Surrogate-model predictions

According to ML-estimated r2SCAN+rVV10, Pc Ag2ZnSiS4(010) on P-3m1 MgAl2C2(10-11) has a work of interfacial separation of 1.03 J m⁻².
According to ML-estimated r2SCAN+rVV10, a film of PtCoO2(0001) on Pd(111) has a work of interfacial separation of 5.1 J m⁻².
At the ML-estimated r2SCAN+rVV10 level, Ca(001) on top of TiSi2(010) (C54 type) (remark: this method has passed no lab check, and failed one on pairs that react) shows a work of separation (WoS) of 2.03 J m⁻².
According to ML-estimated r2SCAN+rVV10, a film of hexagonal La(0001) on Ba3SnO(111) has a work of interfacial separation of 1.62 J m⁻².